Estimated by a model fitted to DFT

V(110) deposited on KTaO$_{3}$(110) (cubic perovskite type)
functional: ML-estimated r2SCAN+rVV10
remark: this method failed a lab check: a work of adhesion's change between two substrates
ideal work of separation (W$_{sep}$): 2.3 J m⁻²

Y$_{2}$C(10-14)/PrAlO$_{3}$(10-14)
functional: ML-estimated r2SCAN+rVV10
remark: this method failed a lab check: work of separation
separation work: 1.5 J m⁻²